crystal	space group	method	magnetic moment per atom [μ_B/atom]
C16H17NO4S2	P-1	ML-r2SCAN+rVV10	0.001